Surrogate-model predictions

Crystal, Method, Remark, Result
Pm-3n W(110) on top of Pbcn Rh2O3(001), ML-predicted r2SCAN+rVV10, this method failed a lab check: work of separation, work per unit area to separate the interface into two free surfaces 5.36 J m⁻²
P-3m1 CaO2H2(0001) on top of Fm-3m PbS(100), ML-predicted r2SCAN+rVV10, -, work per unit area to separate the interface into two free surfaces 0.34 J m⁻²
Cmc21 BaZnF4(110) on top of R-3m RbSmO2(10-14), ML-predicted r2SCAN+rVV10, -, work per unit area to separate the interface into two free surfaces 0.93 J m⁻²
P-3m1 TiSe2(0001) on top of P4/mmm NbIr(101), ML-predicted r2SCAN+rVV10, -, work per unit area to separate the interface into two free surfaces 1.66 J m⁻²
Hf(0001)/W-terminated WC(0001) interface, ML-predicted r2SCAN+rVV10, "this method has passed no lab check, and failed one on pairs that react", reversible work per unit area to separate the interface into two free surfaces 4.66 J m⁻²
Ti(0001) on TiAl-ended Ti3AlN(001) (antiperovskite structure), ML-predicted r2SCAN+rVV10, "this method has passed no lab check, and failed one on pairs that react", reversible work per unit area to separate the interface into two free surfaces 3.59 J m⁻²
P6422 TaSi2(10-10) on top of Fm-3m YH2(111), ML-predicted r2SCAN+rVV10, -, work per unit area to separate the interface into two free surfaces 2.09 J m⁻²
Im-3m W(110) on top of Pnma LaAsTe(001), ML-predicted r2SCAN+rVV10, this method failed a lab check: work of separation, work per unit area to separate the interface into two free surfaces 1.88 J m⁻²
Pm-3n Nb3Sn(110) on top of R3c BiAlO3(11-20), ML-predicted r2SCAN+rVV10, this method failed a lab check: work of separation, work per unit area to separate the interface into two free surfaces 3.93 J m⁻²
C2/m Hf2Te(001) on C2/m TiO(001), ML-predicted r2SCAN+rVV10, -, work per unit area to separate the interface into two free surfaces 1.66 J m⁻²
Im-3m W(111) on Fm-3m RbF(100), ML-predicted r2SCAN+rVV10, this method failed a lab check: work of separation, work per unit area to separate the interface into two free surfaces 0.77 J m⁻²
Pm-3n Nb3Sn(110) on top of Fm-3m RbI(100), ML-predicted r2SCAN+rVV10, this method failed a lab check: work of separation, work per unit area to separate the interface into two free surfaces 0.58 J m⁻²
Fm-3m CoSi2(111) on top of R-3m AgInO2(01-12), ML-predicted r2SCAN+rVV10, this method failed a lab check: work of separation, work per unit area to separate the interface into two free surfaces 1.77 J m⁻²
Be(0001) on Ta2C(0001) (anti-CdI2 structure), ML-predicted r2SCAN+rVV10, "this method has passed no lab check, and failed one on pairs that react", reversible work per unit area to separate the interface into two free surfaces 4.64 J m⁻²
Fm-3m ScSe(100) on top of P63/mcm Zr5Si3(10-10), ML-predicted r2SCAN+rVV10, -, work per unit area to separate the interface into two free surfaces 1.96 J m⁻²
Fm-3m YP(100) on Pmmn RuB2(110), ML-predicted r2SCAN+rVV10, -, work per unit area to separate the interface into two free surfaces 1.89 J m⁻²
R-3m Sr2NBr(10-14) on top of F-43m CuBr(110), ML-predicted r2SCAN+rVV10, -, work per unit area to separate the interface into two free surfaces 0.77 J m⁻²
P63/mmc Os(0001) on top of P4/nmm InBi(001), ML-predicted r2SCAN+rVV10, -, work per unit area to separate the interface into two free surfaces 2.19 J m⁻²
P43212 ZnP2(001) on top of P4/mbm RbAlF4(001), ML-predicted r2SCAN+rVV10, -, work per unit area to separate the interface into two free surfaces 0.18 J m⁻²
Fm-3m La(100) on top of P-1 HfZrO4(001) [baddeleyite (001)], ML-predicted r2SCAN+rVV10, this method failed a lab check: work of separation, work per unit area to separate the interface into two free surfaces 2.43 J m⁻²
Pt(111)/MoSi2(101) interface, ML-predicted r2SCAN+rVV10, "this method has passed no lab check, and failed one on pairs that react", reversible work per unit area to separate the interface into two free surfaces 4.53 J m⁻²
Pm-3m ThTe(100) on P4/mmm MnPt(101), ML-predicted r2SCAN+rVV10, -, work per unit area to separate the interface into two free surfaces 3.34 J m⁻²
In(101)/SnO2-terminated BaSnO3(001) interface, ML-predicted r2SCAN+rVV10, this method failed a lab check: a work of adhesion's change between two substrates, reversible work per unit area to separate the interface into two free surfaces 1.15 J m⁻²
RuAl(110)/β-gallia-structured Ga2O3(010) interface, ML-predicted r2SCAN+rVV10, this method failed a lab check: a work of adhesion's change between two substrates, reversible work per unit area to separate the interface into two free surfaces 2.39 J m⁻²